Machine-learning estimates, not calculations

cubic BN, Se_N substitution paired with a H_i interstitial / surrogate HSE06 / neutral complex dissociation energy 3.3 eV